Surrogate-model predictions

Calculations on Ti4O5(101)/CaMg2As2(10-11) with ML-r²SCAN+rVV10 (remark: this method failed a lab check: work of separation) yield a W_sep of 1.39 J/m2.

Calculations on Cu2CdSiTe4(110)/cubic CuI(110) with ML-r²SCAN+rVV10 yield a W_sep of 0.52 J/m2.